Surrogate-model predictions for possibly hypothetical materials (not first-principles results).

ML-r²SCAN+rVV10 with HSE06 band edges gives Cd(0001) in contact with Ca-terminated orthorhombic perovskite-type CaZrO3(010) an n-type Schottky barrier height of 2.12 eV.
ML-r²SCAN with hybrid band edges predicts that the GaN–a-B0.6Y0.4O1.29N0.14 interface (remark: a learned potential made the glass; this method failed a lab check) has a barrier height for electrons going from the semiconductor to the insulator of 2.84 eV.